Estimates, from a fitted model

# ML-estimated static dielectric constant; ML-estimated isotropic shear modulus [GPa]; ML-estimated formation enthalpy [eV/atom]; ML-estimated elastic modulus E [GPa]; ML-estimated characteristic Debye temperature [kelvins]
CaSiPbO5 = 20.9 51 -2.48 128 406
NdLuO3 = 24.0 78 -3.83 197 401
Sr2PrSbO6 = 17.4 63 -2.95 161 432
NiRuPbS5 = 20.5 28.1 -0.45 72 248
Ba7Ca2Ta4Ti2O23 = 40.2 79 -3.38 200 420
In2MnCoO6 = 18.6 69 -1.77 180 425
CeScS3 [Pnma, orthorhombic] = 22.2 37.9 -2.33 97 333
MnRh2S4 = 13.5 36.5 -0.67 94 308
Be0.23Mg0.77O = 9.7 126 -3.11 301 931
CaBr2O7H2 = 7.1 18.2 -0.83 46.3 304
SrTe2PbO6 [P4mm] = 15.6 21.1 -1.67 53 237
FePt(TeO3)3 [P-6c2] = 13.8 31.6 -1.17 79 281
Pr2MnCoO6 = 18.1 67 -2.80 169 406
Sr5Ta2Sb2O15 = 21.9 75 -2.93 189 440
LiBrO3 = 6.6 19.4 -0.74 48.0 322
Na3GdAl2O6 = 9.4 43.5 -2.95 110 474
RbSiAsO5 = 7.4 43.7 -2.32 110 440
Ga2.192Sm0.8O4 = 13.2 68 -2.69 180 476
CaCr2O7 = 6.8 16.0 -2.08 40.3 309
Tl3AsTe3 [R3m, rhombohedral] = 30.8 5.6 -0.22 15.3 97.2
Li3BSb2O8 [P-1, triclinic] = 9.5 46.7 -2.11 116 472
LiGdH2O3 = 15.2 36.2 -2.33 90 409
Nb0.89Ta0.11AgO3 = 202 60 -2.08 157 375
CsTi2Cl3O12 = 10.9 16.0 -1.10 40.3 282